According to ML-r2SCAN, Ba2AuScO6 in Fm-3m has a K_0 of 148 GPa.

According to an ML model of the study of adsorption in HSE06 (starting from r2SCAN's structures), the (110) facet of ScIrGa₃ in Pm3̄m has a DFT-HSE06 adsorption energy of atomic nitrogen of -0.69 eV.

According to an ML model of a dielectric-dependent hybrid + SOC, PbZr0.75Ti0.25O3/YGa0.25Lu0.75O3 on SrGeO3(001) (remark: this method failed a lab check) has a conduction band offset ΔE_c (positive if lower in the first layer) of 2.45 eV.

According to ML-r2SCAN, Cu₄Ni₂Pt₂Rh in Pm has an estimated electronic band gap of 0.00 eV.

At the ML-HSE06 level, GdSiBO₅ in P3₁ shows an ε_inf of 3.13.

According to ML-r2SCAN on a learned potential's paths, Zn migration by the interstitial mechanism in Zn6Sn4Ge2As3P9 in C2 (charge: 2, path: the easiest) has a migration barrier E_m of 0.55 eV.

At the ML-r2SCAN level, one copper and one manganese atom with their lattice sites swapped in CuMnGe in P4/nmm (charge: 0) shows a total energy change on exchanging the positions of two nearby atoms of 0.37 eV.

According to ML-r2SCAN+rVV10, Li₂O(111) covered by Re(0001) (remark: this method failed a lab check) has a W_sep of 0.69 J/m².

At the ML-r2SCAN+rVV10 and HSE06 level, LiV₂F₁₂ in I4̄c2 shows an ε_inf of 2.55.

According to ML-r2SCAN, amorphous Mo₀.₆₇Ni₀.₃₃ (remark: a learned potential made the glass) has an E_form of 0.22 eV per atom.

According to ML-r2SCAN with HSE06 band edges, the point defect F_O in SrWO₄ in P2₁/c (remark: further charges may be stable) has a (+/0) defect level above the top of the valence band of 4.03 eV.

According to ML-r2SCAN+rVV10, Mg₃In₃Bi₂P₃Se₆ in P1̄ has an effective mass of a hole (m*_h) of 0.93 m0.

At the ML-r2SCAN+rVV10 level, Gd₂O₃(110) covered by Pa(110) (remark: this method failed a lab check) shows a W_sep of 1.66 J/m².

At the ML-r2SCAN+rVV10 with HSE06 band edges level, a LuPd(100) contact on AlAs(110) (remark: this method failed a lab check) shows an n-type barrier height of 0.78 eV.

According to ML-r2SCAN, Pt3Sn on AlGaAs2(001) has an interface energy per unit area of 0.06 J/m².

According to ML-r2SCAN+rVV10, LiBr(100) covered by Pt₂Ge₃(100) (remark: this method failed a lab check) has a W_sep of 0.44 J/m².

At the ML-r2SCAN+rVV10 level, In₂S₃(001) covered by HfSe₃(001) (remark: this method failed a lab check) shows a W_sep of 0.33 J/m².

At the ML-r2SCAN level, a dilute solid solution of rhodium in W shows an impurity solution energy relative to its pure element of 0.97 eV.

According to ML-r2SCAN+rVV10, Ba₂Sr₅Zn₂As₆ in Cmc2₁ (at 300 K) has a k_L (no isotope scattering) of 1.34 W/m-K.

According to ML-r2SCAN+rVV10, Ca₄SrBr₁₀ in I4/m has an effective mass of a hole (m*_h) of 1.67 m0.

According to ML-RPBE, the (0001) facet of Ir₂AlCa in R32 has a ΔE_ads(CO) at the RPBE level of -2.36 eV.

At the ML-r2SCAN+rVV10 level, In2Bi in Cmcm shows a ΔE_f of 0.03 eV per atom.

According to ML-r2SCAN, Fe and Co on each other's sites in Fe3Co in P-1 (charge: 0) has a total energy change on exchanging the positions of two nearby atoms of 0.19 eV.

According to ML-r2SCAN+rVV10 with HSE06 band edges, the PdBi₂/monolayer BiOBr junction (remark: this method failed a lab check) has an n-type barrier height of -0.44 eV.

According to ML-HSE06, on the structure from r2SCAN, Ge₆Pd₇O₂₆ in C2/c has a HSE06 electronic dielectric constant of 5.88.

According to ML-RPBE, the (110) facet of Hf₆V₄Co₂Ag₃ in Imm2 has a RPBE-calculated carbon adsorption energy ΔE_C* of 0.57 eV.

At the ML-HSE06 + SOC level, the interface of Si₀.₁₅₆₂₅Ge₀.₈₄₃₇₅ with Si₀.₉₆₈₇₅Ge₀.₀₃₁₂₅, strained to Si₀.₂₅Ge₀.₇₅ (001) (remark: this method failed a lab check) shows a valence band offset ΔE_v (positive if lower in the second layer) of 0.48 eV.

According to ML-r2SCAN, the (111) facet of PrCr₂Zn₂ in I4/mmm has a surface energy γ of 1.41 J/m².

According to ML-r2SCAN, amorphous Ge₀.₅Te₀.₂₆Sb₀.₁₉S₀.₀₅ (remark: a learned potential made the glass) has a DC dielectric constant of 30.9.

At the ML-PBEsol level, Ca16Hf15TeO48 in P-1 shows a K_0 of 163 GPa.

According to ML-r2SCAN, Sc6CrRh5 in P3 has a ΔE_f of -0.83 eV per atom.

According to an ML model of a learned potential, amorphous Ge33As4Te37Se26 has a mass density ρ_m of 4.85 g/cc.